## BaBi3O4SeCl in R32
ML-r2SCAN meta-GGA results
predicted direct band gap with SOC: 1.66 eV

## Sr2ZnAs2 in Cmc2_1
ML-r2SCAN meta-GGA results
(e_31,f²/ε)_max: 10.17 GPa